Estimated by a model fitted to DFT

At the estimated r2SCAN+rVV10 level, PrMg2(111) on a Cs2PbCl6(100) substrate (remark: this method failed a lab check: work of separation) shows an interfacial work of separation of 0.95 J/m2.
According to estimated r2SCAN+rVV10, LaB6(111) on a Ge2Sb2Te5(0001) substrate (remark: this method failed a lab check: work of separation) has an interfacial work of separation of 0.45 J/m2.
According to estimated r2SCAN+rVV10, Y3TaO7(100) on a CaCl2(010) substrate has an interfacial work of separation of 0.68 J/m2.
According to estimated r2SCAN+rVV10, BaBiO3(10-1) on a PbF2(110) substrate has an interfacial work of separation of 0.96 J/m2.
According to estimated r2SCAN+rVV10, V2B3(111) on a Bi2Se3(0001) substrate (remark: this method failed a lab check: work of separation) has an interfacial work of separation of 0.75 J/m2.
At the estimated r2SCAN+rVV10 level, I4/mcm Ir3Si(101) on Im-3m Ta(111) shows an interfacial work of separation of 5.7 J/m2.
At the estimated r2SCAN+rVV10 level, P63/mmc Cr2AlC(0001) on P4/mmm CuAu(001) shows an interfacial work of separation of 3.94 J/m2.
At the estimated r2SCAN+rVV10 level, TaRu(101) on a LaSF(001) substrate (remark: this method failed a lab check: work of separation) shows an interfacial work of separation of 1.77 J/m2.
At the estimated r2SCAN+rVV10 level, ferroelectric orthorhombic HfO2(100) on a PbF2(111) substrate shows an interfacial work of separation of 1.18 J/m2.
According to estimated r2SCAN+rVV10, Bi(0001) on a RuGa2(001) substrate (remark: this method failed a lab check: work of separation) has an interfacial work of separation of 1.48 J/m2.
According to estimated r2SCAN+rVV10, Ti(10-10) on a Rb2HgO2(101) substrate (remark: this method failed a lab check: work of separation) has an interfacial work of separation of 2.64 J/m2.
At the estimated r2SCAN+rVV10 level, hexagonal C(0001) on a Zr2Ni(110) substrate shows an interfacial work of separation of 1.68 J/m2.